Predictions of a model fitted to DFT

At the ML-r²SCAN+rVV10 level, amorphous yttrium aluminum hafnium oxide (Y<sub>0.47</sub>Al<sub>0.39</sub>Hf<sub>0.14</sub>O<sub>1.57</sub>) (remark: a learned potential made the glass) shows a mass per unit volume of 5.20 g/cc.

At the ML-r2SCAN meta-GGA level, the Ir–Sr antisite pair in SrIrS<sub>3</sub> (Pnma, #62) (charge: 0) shows an energy required to interchange two atoms on nearby lattice sites of 3.45 eV.

According to ML-r²SCAN+rVV10, NaHf<sub>3</sub>CuPt<sub>7</sub> (Imma, #74) has a bulk modulus B<sub>0</sub> of 177 GPa.

At the ML-HSE06 hybrid DFT level, a substitutional Mo impurity at the Ni site in nickel dioxide (NiO<sub>2</sub>) (P-3m1, #164) (remark: further charges may be stable) shows a transition level ε(0/1−) measured from the VBM of 2.28 eV.

At the ML-HSE06 hybrid DFT level, KTiClO6 (P312) shows a static dielectric constant ε<sub>0</sub> of 9.8.

At the ML-r2SCAN meta-GGA level, the amorphous SiO<sub>2</sub>/HfO<sub>2</sub> interface modified by an oxide layer of 50 at.% Mg and 50 at.% Sm on a cation basis (remark: a learned potential made the glass; this method failed a lab check; the HfO2 is largely crystalline) shows a threshold voltage shift ΔV<sub>th</sub> of -0.430 V.

According to ML-r2SCAN meta-GGA, an isolated W solute atom in fcc copper has a heat of solution with respect to the pure elemental solute of 2.58 eV.

According to ML-HSE06 hybrid DFT, Hg2GeO4 (Pnma) has a predicted VBM–CBM gap of 1.95 eV.

According to ML-r²SCAN+rVV10, FrCsNaTl<sub>5</sub>Cl<sub>14</sub> (P-1, #2) has an average electron effective mass of 1.37 m_0.

At the ML-HSE06 + SOC level, In0.6875Al0.3125As0.6875Sb0.3125/In0.6875Al0.1875Ga0.125As on GaSb(001) (remark: this method failed a lab check) shows a conduction band offset (In<sub>0.6875</sub>Al<sub>0.1875</sub>Ga<sub>0.125</sub>As relative to In<sub>0.6875</sub>Al<sub>0.3125</sub>As<sub>0.6875</sub>Sb<sub>0.3125</sub>) of -0.26 eV.

According to ML-HSE06 hybrid DFT, interstitial H in HgSe (P3221) (remark: further charges may be stable) has a transition level ε(1+/0) measured from the VBM of 1.41 eV.

According to ML-r2SCAN meta-GGA, Hf<sub>8</sub>Mg<sub>15</sub>Ti<sub>4</sub>Pd<sub>6</sub> (P2/m, #10) has a ΔH<sub>f</sub> of -0.25 eV atom⁻¹.